Estimates, from a fitted model

For each compound: ML-estimated formation enthalpy [eV/atom]; ML-estimated volume per atom [Å³]
Nd₄SiO₈ = -3.70 14.43
neodymium dioxide = -3.24 13.93
AlDyS₃ = -1.84 20.5
Zn₄K = -0.08 21.2
RhSn₃ = -0.36 21.5
Bi₄Mn₃Gd₂S₁₂ = -0.97 22.7
NdFeSe₃ = -1.29 22.1
ScTmI₆ = -1.48 39.4
Cd₃Er₃Te₂Br₁₁ = -1.55 32.7
PtPd₂Si = -0.64 13.99
Pr₅P₃ = -1.33 26.4
Be8Fe3 = -0.18 8.63
CaAlPdO4F (C2/c) = -2.48 11.64
PrSe1.05Te0.8 (P4/nmm) = -1.76 27.8
La₅As₂Se₉I₃ = -1.54 29.4
NiZr₃S₇ = -1.55 19.75
ScBa₄SbO₈ = -3.03 16.18
RhRb₂O₃ = -1.33 19.30
Cr₉Te₂ = -0.02 14.41
Au₂MgSrF₁₀ = -2.37 14.83
Rh₂Mn (Fm-3m, #225) = -0.24 14.10
SnN4O12 = -0.44 13.94
Au2Cu = -0.05 15.35
RbSbO₃ = -1.84 16.20